crystal & symmetry & case & theory & remark & result \\
\hline
Si(111)–Fe$_{3}$Pt interface & - & - & ML-DFT (r2SCAN) & - & interface energy 0.97 J/m² \\
orthorhombic Ba$_{4}$Pd$_{5}$S$_{5}$ & Pmmm & - & ML-DFT-PBEsol & - & resistivity at 300 K 64 μΩ cm \\
P42/mnm RuO2(100) on Fm-3m CaS(100), fit 2 & - & - & ML-r2SCAN+rVV10 with HSE06 band edges & this method failed a lab check & electron barrier 2.52 eV \\
orthorhombic H$_{6}$Li$_{3}$Se(0 0 1) surface & Pnma & from the bulk band edges & ML-DFT (r2SCAN) & - & ionization potential 5.49 eV \\
monoclinic KNbS$_{4}$ & C2/c & - & ML-r2SCAN+rVV10 & - & estimated band gap 0.95 eV \\
In$_{2}$O$_{3}$(0001) (corundum structure)/Zn(0001) interface & - & - & ML-r2SCAN+rVV10 & this method failed a lab check & work of separation 1.13 J/m² \\
monoclinic F$_{5}$NiY & C2/c & - & ML-r2SCAN+U & - & mean electron mass 16.1 electron masses \\
film of zircon-type GdVO$_{4}$(100) on orthorhombic AgCuS(110), lattice match 2 & - & - & ML-r2SCAN+rVV10 with HSE06 band edges & 4f levels left out & valence offset (film less substrate) -3.60 eV \\
monoclinic C$_{12}$H$_{14}$N$_{2}$O$_{6}$S & C2/c & vacant H site & ML-r2SCAN+rVV10 with HSE06 band edges & further charges may be stable & transition level above valence band (+1/0) 0.90 eV \\
monoclinic CsF$_{8}$Li$_{4}$O$_{4}$VW & C2/c & - & ML-r2SCAN+rVV10 & - & bulk modulus 34.9 GPa \\
Al$_{79}$La$_{21}$ metallic glass (at.%) & - & - & ML-DFT (r2SCAN) & a learned potential made the glass & density 4.22 g/cm³ \\
Nd2GeO4 & I4/mmm & (001) surface & ML-DFT (r2SCAN) & - & surface energy 0.62 J/m² \\
rhombohedral BrCuSr$_{2}$Te$_{2}$ & R$\bar{3}$m & - & ML-DFT (r2SCAN) & - & estimated band gap 1.75 eV \\
orthorhombic CoIr$_{2}$Mn & Pmmn & - & ML-DFT (r2SCAN) & - & estimated band gap 0.00 eV \\
monoclinic O$_{32}$Sn$_{8}$VZn$_{7}$ & C2/m & - & ML-DFT (r2SCAN) & - & hole mass 5.1 m_e \\
monoclinic FrO$_{12}$Pb$_{5}$Sc & P2$_{1}$/m & - & ML-r2SCAN+rVV10 & - & estimated band gap 1.05 eV \\
Cd$_{3}$Y gate electrode on HfO$_{2}$ & - & - & ML-DFT (r2SCAN) & a learned potential made the glass; this method failed a lab check & effective work function 3.41 eV \\
tetragonal Pt$_{4}$SiSn$_{3}$Sr$_{2}$ & P$\bar{4}$m2 & - & ML-DFT (r2SCAN) & - & plasma frequency 4.66 eV \\
rhombohedral barium magnesium carbonate & R$\bar{3}$c & Sc replacing Ba, defect formation energy minimized over growth conditions & ML-r2SCAN with HSE06 band edges & further charges may be stable & formation energy with Fermi level in mid gap 2.38 eV \\
MgSc3S4 & I4/mmm & Mg and Sc on each other's sites, charge: 0 & ML-DFT (r2SCAN) & - & energy to exchange two nearby atoms -0.26 eV \\
amorphous Ge43Sb5S52 & - & - & ML-r2SCAN+D3 & a learned potential made the glass & formation energy -0.18 eV/atom \\
Er2CuAl & Fm-3m & (331) surface & ML-r2SCAN+rVV10 & - & surface energy 1.50 J/m² \\
AlSiPo & R-3m & - & ML-r2SCAN, quasi-harmonic to first order & - & mean linear thermal expansion at 300 K by r2SCAN 7.6 10⁻⁶/K \\
orthorhombic NiO$_{16}$Sn$_{16}$Sr$_{47}$ & Fmm2 & - & ML-hybrid DFT (HSE06) & - & estimated band gap 0.29 eV \\